At the ML-r2SCAN+rVV10 level, NaBaScBr6 (P-31c) shows a CBM effective mass of 18.2 mₑ.